orthorhombic antiperovskite Ca3GeO [Pnma]
functional: ML-r2SCAN
mean longitudinal polar phonon: 31.1 meV

Rb3La3SnO8 [R-3m]
functional: ML-r2SCAN+U
predicted least direct gap: 3.11 eV

Mg8Ga28CuIr3 [P6_3/mcm]
functional: ML-r2SCAN
interband ε2 (1.5 eV): 49.6

LaIrAu2Zn2 [Cmmm]
functional: ML-r2SCAN
formation energy with spin-orbit coupling: -0.57 eV/atom